Machine-learning estimates, not calculations

| formula | method | work of separation [J/m²] |
|---|---|---|
| orthorhombic Sr3P4(010) deposited on monoclinic GdNbO4(010) | estimated r²SCAN+rVV10 | 0.9 |
| hexagonal La(0001) deposited on hexagonal Ru7B3(0001) | estimated r²SCAN+rVV10 | 4.3 |